monoclinic Na2BeF4 in P21/c, no. 14 by ML-r²SCAN+SOC -> conduction spin splitting coefficient α 0.0000 eV Å
monoclinic PoCrO4 in P21/c, no. 14 by ML-r²SCAN+SOC -> conduction spin splitting coefficient α 0.0000 eV Å
SrCa2Ce3Tl6Se12 in C2/m by ML-r²SCAN+SOC -> conduction spin splitting coefficient α 0.0000 eV Å
monoclinic LiRb2NaCl4 in P2/m, no. 10 by ML-r²SCAN+SOC -> conduction spin splitting coefficient α 0.0000 eV Å
rhombohedral YInS3 in R-3, no. 148 by ML-r²SCAN+SOC -> conduction spin splitting coefficient α 0.0000 eV Å
monoclinic Cs2HgMg2Se4 in C2/m, no. 12 by ML-r²SCAN+SOC -> conduction spin splitting coefficient α 0.0000 eV Å
NaMoO2(AsO4) in P-1 by ML-r²SCAN+SOC -> conduction spin splitting coefficient α 0.0000 eV Å
monoclinic KLiTiO3 in C2/c, no. 15 by ML-r²SCAN+SOC -> conduction spin splitting coefficient α 0.0000 eV Å
monoclinic Na2Mg5Ag2Se3S4 in P21/m, no. 11 by ML-r²SCAN+SOC -> conduction spin splitting coefficient α 0.0000 eV Å
tetragonal LiRb3H4 in I4/mmm, no. 139 by ML-r²SCAN+SOC -> conduction spin splitting coefficient α 0.0000 eV Å
monoclinic CsBa2Y2F11 in P21, no. 4 by ML-r²SCAN+SOC -> conduction spin splitting coefficient α 0.0695 eV Å
orthorhombic Rb2Cr6In3AgO24 in Pnma, no. 62 by ML-r²SCAN+SOC -> conduction spin splitting coefficient α 0.0000 eV Å